Estimates, from a fitted model

# ML-estimated incompressibility [GPa]; ML-estimated volume per atom [Å³]; ML-estimated Debye temperature [K]; ML-estimated formation enthalpy per atom [eV/atom]
Tm₂CS = 120 18.1 384 -1.58
BaCrS₄ = 32.9 25 222 -1.20
Bi2Te1.75Se1.1305S0.0595 = 39.7 32 166 -0.22
SrCrO₂ = 108 13.6 439 -2.59
V₄In₂Pb₃O₁₆ = 70 14.1 303 -2.03
Ni₂Mo₃C₀.₅N₀.₅ = 339 12.1 497 -0.16
RbIBr₂ (rubidium dibromoiodate) = 9.5 38 108 -1.12
MgBr₂O₆ (#4) = 20.6 14.7 281 -0.63
Sc₀.₉₅Zr₀.₀₅F₃.₄ = 66 15.8 465 -4.17
Al₂Cu₃O₅F₂ = 126 10.1 545 -2.24
AlBS₃ = 48.4 18.4 397 -0.91
La₂S₂Pb = 54 29 201 -1.90
AlZnF₅ = 76 11.3 479 -3.35
NaBr0.8Cl0.2 = 21.6 26 232 -1.92
Fe₄CuSb₁₂ = 91 22 297 -0.08
Gd6Ba3LiAl7O23 = 144 12.4 491 -3.56
NdYbO₃ = 150 14.1 391 -3.75
ZrS₂F₁₂ = 10.3 14.9 195 -2.38
NaSr3B4PS12 = 33.9 21 288 -1.16
Ca₆La₆Ga₂PbO₂₀ = 118 14.6 404 -3.17
Zr2.86NO3 = 202 12.2 535 -3.01
ScAu₁₂ = 153 17.1 165 -0.18
Y₂Al₂Si₂Br₂O₉ = 103 13.7 497 -3.31
Ba2B2S5 = 31.4 24 232 -1.45
MnScH = 98 12.4 507 -0.44
KRhO₂ = 127 12.8 444 -1.32
BiAl₂Se₄ = 24.3 27 199 -0.82
N2H8NbO3F = 27.6 8.9 383 -1.16
VAlO₄ = 120 11.5 645 -2.80
RbBaF₃ = 38.0 22 245 -3.64
NaMgZn2H7 = 26.5 11.3 402 -0.13
RuS₁.₈Se₀.₁ = 184 14.9 525 -0.69